## intermetallic Mg14GaAg26Au3 [P1]
ML-r²SCAN results
predicted band gap: 0.00 eV